Estimated by a model fitted to DFT

surrogate HSE06 predicts that the Be–B complex (Be_{Si}–B_{Si}) in 3C-carborundum (space group F-43m, cubic) has a binding energy of the complex (B_{Si} (q = -1) + Be_{Si} (q = -2) → (B_{Si}-Be_{Si}) (q = -3), positive if bound) of -1.04 eV.
ML-predicted HSE06 gives the Be–Hf complex (Be_{i}–Hf_{Ga}) in hexagonal gallium mononitride a binding energy of the complex (Hf_{Ga} (q = +1) + Be_{i} (q = +2) + 2 e⁻ → (Hf_{Ga}-Be_{i}) (q = +1), positive if bound) of -0.18 eV.
surrogate HSE06 gives Ge on Al's site next to a vacancy of Al in θ-Al2O3 (space group C2/m) a binding energy of the complex (Ge_{Al} (q = +1) + V_{Al} (q = -1) → (Ge_{Al}-V_{Al}) (q = 0), positive if bound) of 0.51 eV.
ML-HSE06 predicts that the vacancy–I complex (V_{O}–I_{O}) in beta-gallia has a binding energy of the complex (I_{O} (q = +1) + V_{O} (q = 0) → (I_{O}-V_{O}) (q = +1), positive if bound) of 0.57 eV.
ML-predicted HSE06 predicts that Be on Al's site next to interstitial Co in wurtzite AlN (space group P63mc) has a binding energy of the complex (Be_{Al} (q = -1) + Co_{i} (q = +2) → (Be_{Al}-Co_{i}) (q = +1), positive if bound) of 2.03 eV.
estimated HSE06 predicts that the Cu–Nb complex (Cu_{i}–Nb_{Hf}) in monoclinic hafnium dioxide (space group P21/c, monoclinic) has a binding energy of the complex (Nb_{Hf} (q = -1) + Cu_{i} (q = +1) → (Nb_{Hf}-Cu_{i}) (q = 0), positive if bound) of 0.75 eV.
estimated HSE06 predicts that the Y–Se complex (Y_{B}–Se_{As}) in c-boron monoarsenide has a binding energy of the complex (Se_{As} (q = +1) + Y_{B} (q = 0) → (Se_{As}-Y_{B}) (q = +1), positive if bound) of 0.49 eV.
ML-predicted HSE06 predicts that the Be–Be complex (Be_{i}–Be_{Si}) in diamond cubic elemental silicon (space group Fd-3m, cubic) has a binding energy of the complex (Fermi level at the valence band maximum, positive if bound) of 2.3 eV.
ML-estimated HSE06 predicts that the K–Fe complex (K_{i}–Fe_{i}) in diamond-cubic germanium has a binding energy of the complex (Fe_{i} (q = +1) + K_{i} (q = +1) → (Fe_{i}-K_{i}) (q = +2), positive if bound) of -0.08 eV.
surrogate HSE06 gives the Na–Mg complex (Na_{Hf}–Mg_{Hf}) in ordered Hf0.5Zr0.5O2 (space group Pc, monoclinic) (alloy with ordered site occupancy) a binding energy of the complex (neutral pair from neutral constituents, positive if bound) of 1.47 eV.
ML-estimated HSE06 gives the Se–Ga complex (Se_{O}–Ga_{N}) in sinoite (disilicon dinitride oxide) a binding energy of the complex (Ga_{N} (q = +1) + Se_{O} (q = 0) → (Ga_{N}-Se_{O}) (q = +1), positive if bound) of 0.83 eV.
ML-predicted HSE06 predicts that C on Ga's site next to Fe on Ga's site in zinc-blende GaAs (space group F-43m) has a binding energy of the complex (C_{Ga} (q = +1) + Fe_{Ga} (q = -1) → (C_{Ga}-Fe_{Ga}) (q = 0), positive if bound) of 0.44 eV.
surrogate HSE06 gives the W–Sb complex (W_{B}–Sb_{B}) in c-boron nitride a binding energy of the complex (Sb_{B} (q = +2) + W_{B} (q = +1) → (Sb_{B}-W_{B}) (q = +3), positive if bound) of -1.04 eV.
estimated HSE06 gives the Zr–Be complex (Zr_{Mo}–Be_{Mo}) in 2H-molybdenum(IV) sulfide a binding energy of the complex (Be_{Mo} (q = 0) + Zr_{Mo} (q = -2) + h⁺ → (Be_{Mo}-Zr_{Mo}) (q = -1), positive if bound) of 1.02 eV.
surrogate HSE06 predicts that the N–H complex (N_{i}–H_{i}) in cubic indium sesquioxide has a binding energy of the complex (neutral pair from neutral constituents, positive if bound) of 1.82 eV.
surrogate HSE06 gives the Zn–Sc complex (Zn_{Hf}–Sc_{Si}) in hafnon (hafnium(IV) silicate) a binding energy of the complex (Sc_{Si} (q = -1) + Zn_{Hf} (q = -2) → (Sc_{Si}-Zn_{Hf}) (q = -3), positive if bound) of -0.46 eV.